## MgNb4S8 in P63/mmc
ML-DFT-r2SCAN results
K0: 67 GPa